{"formula": "WMoSe4", "sg": "P-6m2, no. 187", "case": "point defect Pd_Mo, growth conditions most conducive to defect formation", "xc": "ML-r2SCAN with HSE06 band edges", "remark": "further charges may be stable", "formation energy (EF = Eg/2) [eV]": 2.67}
{"formula": "BaZr6O13", "sg": "P-1", "case": "Sb on Zr's site", "xc": "an ML model of the study of a defect (r2SCAN, against HSE06's band edges)", "remark": "further charges may be stable", "defect formation energy at mid-gap under the most favorable growth conditions [eV]": 0.18}
{"formula": "Na4Cr4SnGe3Se16", "sg": "P1, no. 1", "xc": "ML-r2SCAN+rVV10", "hole effective mass mh* [m_e]": 3.3}
{"formula": "Sc-Nb-Ti-O glass (cation ratio Sc:Nb:Ti = 42:42:16)", "xc": "ML-r2SCAN+rVV10", "remark": "a learned potential made the glass", "E-modulus [GPa]": 107}
{"formula": "Sc6PdSb5", "sg": "C2/m, no. 12", "xc": "ML-r2SCAN+rVV10", "plasma energy [eV]": 2.08}
{"formula": "Sr0.5Ca0.5SnO3–LaAl0.5Sc0.5O3 heterointerface, coherently strained to (001)-oriented SrZrO3", "xc": "an ML model of a dielectric-dependent hybrid with spin–orbit coupling", "remark": "this method failed a lab check", "conduction-band offset (second layer minus the first layer) [eV]": 2.52}
{"formula": "AlAs0.875Sb0.125–In0.25Al0.6875Ga0.0625As0.375P0.625 heterointerface, coherently strained to (001)-oriented GaAs0.8125P0.1875", "xc": "ML-HSE06 with spin–orbit coupling", "remark": "this method failed a lab check", "valence-band offset (first layer minus the second layer) [eV]": 0.41}
{"formula": "MnV5Cr12Ge5Ru", "sg": "Pm, no. 6", "xc": "ML-DFT (r2SCAN)", "formation energy from the elements [eV per atom]": -0.13}
{"formula": "single-layer HfSe2/AuAl2(111)", "xc": "ML-r2SCAN+rVV10 with HSE06 band edges", "remark": "this method failed a lab check", "barrier height ΦBn [eV]": 0.21}
{"formula": "β-Co2O3/β-Al0.25Ga1.75O3 on β-Al0.75Ga1.25O3(−201)", "xc": "an ML model of a dielectric-dependent hybrid with spin–orbit coupling", "remark": "this method failed a lab check", "conduction-band offset (second layer minus the first layer) [eV]": 0.29}
{"formula": "Hg2Ni3WO8", "sg": "P4332", "case": "(211) surface", "xc": "ML-r2SCAN+U+rVV10", "ionization potential [eV]": 5.80}
{"formula": "Sr5Fe2W2Cl2O11", "sg": "P-1, no. 2", "xc": "ML-DFT (r2SCAN)", "remark": "without LO-TO splitting", "ω_max(Γ) [cm-1]": 805}
{"formula": "Fm-3m LiF(100) on P-6m2 WC(10-10)", "xc": "ML-r2SCAN+rVV10", "remark": "this method failed a lab check", "work of separation [J/m2]": 0.45}
{"formula": "PbLaSe3", "sg": "P21/c, no. 14", "xc": "ML-DFT (r2SCAN)", "remark": "without LO-TO splitting", "ω_max(Γ) [cm-1]": 211}
{"formula": "CrTaMoO7", "sg": "P-1, no. 2", "case": "neutral point defect V_Mo, molybdenum chemical potential at its upper limit", "xc": "ML-r2SCAN+U", "formation energy [eV]": 9.88}
{"formula": "Al0.9375Ga0.0625As0.75P0.25–In0.125Ga0.875As heterointerface, coherently strained to (001)-oriented In0.375Ga0.625As", "xc": "ML-HSE06 with spin–orbit coupling", "remark": "this method failed a lab check", "valence-band offset (first layer minus the second layer) [eV]": -0.55}
{"formula": "Na2In2Te3Se", "sg": "C2, no. 5", "xc": "ML-r2SCAN+rVV10", "hole effective mass mh* [m_e]": 0.66}
{"formula": "Au", "case": "dilute Sb impurity", "xc": "ML-DFT (r2SCAN)", "solution energy referenced to the solute's elemental chemical potential [eV]": 0.60}
{"formula": "Li2AlGaO4", "sg": "Cm", "xc": "ML-DFT-PBEsol", "static dielectric constant": 7.3}
{"formula": "AlPO4(10−12) with a Ru(0001) overlayer", "xc": "ML-r2SCAN+rVV10 with HSE06 band edges", "barrier height ΦBn [eV]": 2.88}
{"formula": "single-layer PtTe2/Y(0001)", "xc": "ML-r2SCAN+rVV10 with HSE06 band edges", "remark": "this method failed a lab check", "barrier height ΦBn [eV]": 0.98}
{"formula": "In2Ir2O7", "sg": "Fd-3m", "xc": "ML-hybrid DFT (HSE06)", "estimated energy band gap [eV]": 0.05}
{"formula": "Ca-doped HfO2 glass (18 cation % Ca)", "xc": "ML-r2SCAN with HSE06's shift", "remark": "a learned potential made the glass; this method failed a lab check", "estimated Tauc band gap [eV]": 5.56}
{"formula": "Ga2SeS", "sg": "P321, no. 150", "xc": "ML-r2SCAN and r2SCAN+rVV10", "ion-clamped dielectric constant": 6.46}